Compound & Space group & Case & Theory & Remark & Result \\
\hline
YPdZn$_{2}$ & Cmcm, #63 & - & ML-DFT-r2SCAN & - & predicted bandgap energy 0.00 eV \\
Hf12GeC3N4 & Pmmm & (212) surface & ML-DFT-r2SCAN & - & surface energy γ 2.19 J/m^2 \\
AuAlSe$_{2}$ & Ibam, #72 & - & ML-r2SCAN and PBEsol+U & - & static relative permittivity 8.9 \\
crystalline RhOs on amorphous Al2O3 & - & - & ML-DFT-r2SCAN & a learned potential made the glass; this method failed a lab check & EWF 5.07 eV \\
CdGeS & Pmn21 & - & ML-r2SCAN+rVV10 & - & formation energy -0.36 eV/atom \\
C$_{8}$H$_{12}$ReN$_{2}$O$_{4}$S & Pmc2$_{1}$, #26 & - & ML-r2SCAN+rVV10 & without LO-TO splitting & ω$_{max}$(Γ) 3395 1/cm \\
ZnCdSe (31.25% Zn)/GaAs$_{0.3125}$P$_{0.1875}$Sb$_{0.5}$, coherently strained to (001)-oriented InP & - & - & ML-HSE06 + SOC & this method failed a lab check & valence-band edge of Zn$_{0.3125}$Cd$_{0.6875}$Se above that of GaAs$_{0.3125}$P$_{0.1875}$Sb$_{0.5}$ -1.16 eV \\
stannite Cu$_{2}$BeSnS$_{4}$ & - & - & ML-r2SCAN+rVV10, without spin-orbit coupling, over all directions & - & m$_{e}$* 0.253 mₑ \\